| Formula | Symmetry | System | Functional | Remark | Result |
|---|---|---|---|---|---|
| amorphous Pd59Al41 oxide | - | - | an ML model of a learned potential | - | ρ<sub>mass</sub> 3.90 g/cm^3 |
| CaSn<sub>0.75</sub>Ge<sub>0.25</sub>O<sub>3</sub>/BiAlO<sub>3</sub> heterojunction on a (001) KTa<sub>0.25</sub>Sb<sub>0.75</sub>O<sub>3</sub> substrate | - | - | an ML model of a dielectric-dependent hybrid + spin-orbit coupling | this method failed a lab check | conduction band offset (BiAlO<sub>3</sub> relative to CaSn<sub>0.75</sub>Ge<sub>0.25</sub>O<sub>3</sub>) -0.64 eV |
| 2L-VFeS<sub>3</sub> | - | - | ML-r2SCAN+rVV10 | this method failed a lab check | interlayer separation energy 0.344 J/m² |
| Al1 Mn2 Y2 | C2/m | - | ML-r2SCAN | - | estimated electronic band gap 0.00 eV |
| Os<sub>3</sub>Ru gate electrode on alumina | - | - | ML-r2SCAN | a learned potential made the glass; this method failed a lab check | Φ<sub>m</sub>,eff 4.58 eV |
| YBiCuS3 | P21/m | - | ML-HSE06 | - | estimated electronic band gap 0.34 eV |
| Li4SrP2 | R-3m | Ag on Li's site | ML-r2SCAN with HSE06 band edges | further charges may be stable | transition level ε(+1/0) measured from the VBM 0.09 eV |
| K2PtO2 | Immm | (001) surface | ML-r2SCAN | - | ionization energy 1.36 eV |
| fcc Au | - | Rh at infinite dilution | ML-r2SCAN | - | ΔH<sub>sol</sub> (elemental solute reference) 0.53 eV |
| Cr1 O6 Si2 | P-1 | (01-1) face, from the bulk band edges | ML-r2SCAN+rVV10 | - | ionization energy 7.91 eV |
| Ca2 Rb2 Se8 Zn5 | P2<sub>1</sub>/c | - | ML-r2SCAN | - | bulk modulus 37.5 GPa |
| Bi2 O17 Rb3 Ti4 Y3 | R3 | - | ML-r2SCAN | without LO-TO splitting | highest phonon wavenumber at q = 0 (without LO–TO splitting) 790 cm-1 |